Estimates for ideal, clean interfaces

| formula | functional | remark | work of separation [J/m²] |
|---|---|---|---|
| Pm-3m VTc(110) on R-3m BaTiF6(11-20) | ML-predicted r2SCAN+rVV10 | this method failed a lab check: work of separation | 0.66 |
| tetragonal TiAl(101)/trigonal Ba5Ta4O15(0001) stack | ML-predicted r2SCAN+rVV10 | this method failed a lab check: work of separation | 1.09 |
| Ta(110)/YVO4(100) (zircon type) | ML-predicted r2SCAN+rVV10 | this method failed a lab check: a work of adhesion's change between two substrates | 1.76 |
| cubic Cu3Au(100)/tetragonal In(110) stack | ML-predicted r2SCAN+rVV10 | - | 2.25 |
| rhombohedral B6O(10-11)/monoclinic CaAl4O7(100) stack | ML-predicted r2SCAN+rVV10 | - | 1.57 |
| hexagonal Pm(0001)/tetragonal Ba2PbO4(112) stack | ML-predicted r2SCAN+rVV10 | this method failed a lab check: work of separation | 3.14 |
| orthorhombic Ta5B6(010)/triclinic Nb2Se9(010) stack | ML-predicted r2SCAN+rVV10 | this method failed a lab check: work of separation | 1.99 |
| hexagonal Ti(0001)/trigonal La2O2S(01-11) stack | ML-predicted r2SCAN+rVV10 | this method failed a lab check: work of separation | 1.94 |
| orthorhombic ZrSi(001)/orthorhombic AlGaN2(010) [wurtzite (10-10)] stack | ML-predicted r2SCAN+rVV10 | this method failed a lab check: work of separation | 2.79 |
| tetragonal V5Si3(100)/tetragonal AgLaOS(001) stack | ML-predicted r2SCAN+rVV10 | this method failed a lab check: work of separation | 2.88 |
| tetragonal CaWO4(001)/cubic MnS(100) stack | ML-predicted r2SCAN+rVV10 | - | 0.89 |
| orthorhombic Nb3B4(001)/orthorhombic SrZnO2(101) stack | ML-predicted r2SCAN+rVV10 | this method failed a lab check: work of separation | 2.66 |
| I4/mmm Th2N2Te(101) on P-3m1 La2O3(0001) | ML-predicted r2SCAN+rVV10 | - | 0.94 |
| orthorhombic TaNi3(001)/hexagonal CdSe(10-10) stack | ML-predicted r2SCAN+rVV10 | this method failed a lab check: work of separation | 1.79 |
| Fm-3m Au(111) on C2/m NiPS3(001) | ML-predicted r2SCAN+rVV10 | this method failed a lab check: work of separation | 0.53 |
| cubic GaP(110)/monoclinic CaGa4O7(110) stack | ML-predicted r2SCAN+rVV10 | - | 1.48 |
| Zn(0001)/PbWO4(101) (scheelite type) | ML-predicted r2SCAN+rVV10 | this method failed a lab check: a work of adhesion's change between two substrates | 0.45 |
| orthorhombic K2Se3(110)/cubic Si(111) stack | ML-predicted r2SCAN+rVV10 | - | 1.42 |
| tetragonal BaTiO3(100)/tetragonal BaZrN2(001) stack | ML-predicted r2SCAN+rVV10 | - | 3.05 |
| hexagonal Tm(0001)/hexagonal Ti5Si3(10-11) stack | ML-predicted r2SCAN+rVV10 | - | 3.05 |
| orthorhombic IrGe(001)/hexagonal Ho(0001) stack | ML-predicted r2SCAN+rVV10 | - | 3.95 |
| TiSi2(010) [Fddd]/tetragonal Mg2NF(100) stack | ML-predicted r2SCAN+rVV10 | this method failed a lab check: work of separation | 1.21 |
| cubic Ti2C(100)/rhombohedral Ni3Se2(01-12) stack | ML-predicted r2SCAN+rVV10 | - | 2.48 |
| cubic NaCl(110)/tetragonal Pb2ZrTiO6(110) [perovskite (100)] stack | ML-predicted r2SCAN+rVV10 | - | 0.85 |
| Pd(001)/TaN-terminated Ta2N(−12−11) (ε-Fe2N type) | ML-predicted r2SCAN+rVV10 | this method has passed no lab check, and failed one on pairs that react | 4.61 |
| Fm-3m Co2MnSi(211) on F-43m CuCl(100) | ML-predicted r2SCAN+rVV10 | this method failed a lab check: work of separation | 1.69 |
| P63/mmc C(0001) on R-3 MgTiO3(0001) | ML-predicted r2SCAN+rVV10 | this method failed a lab check: work of separation | 0.38 |
| tetragonal Pt2Si(112)/tetragonal Zr3Si(110) stack | ML-predicted r2SCAN+rVV10 | - | 4.2 |
| orthorhombic Zr3AlN(010)/trigonal PtSe2(0001) stack | ML-predicted r2SCAN+rVV10 | - | 2.74 |
| Pm-3m ZrRh3(100) on I-4 Ni3P(110) | ML-predicted r2SCAN+rVV10 | - | 3.65 |
| cubic Pt(111)/orthorhombic NdBO3(101) stack | ML-predicted r2SCAN+rVV10 | this method failed a lab check: work of separation | 1.01 |
| cubic RhSi(100)/hexagonal ZrNi3(10-11) stack | ML-predicted r2SCAN+rVV10 | - | 3.84 |